Learned estimates of DFT results for real and hypothetical materials (not calculations)

* magnesium mercury cadmium selenide Mg$_{2}$HgCdSe$_{4}$ (space group I$\bar{4}$2m, no. 121): ML-r2SCAN and r2SCAN+rVV10 static dielectric constant 10
* Sc-Co-Zn compound Sc$_{2}$CoZn (space group P4/mmm, no. 123), (312) face: ML-r²SCAN surface energy 1.7 J m-2
* strontium oxide SrO$_{3}$ (space group P$\bar{4}$2$_{1}$m, no. 113), $\mathrm{F_{O}}$: ML-r2SCAN+rVV10 with HSE06 band edges (remark: further charges may be stable) (0/+1) CTL above the VBM 1.0 eV
* Cs2P3O8 (space group P4bm), (100) surface: ML-r²SCAN VBM depth below vacuum 6.1 eV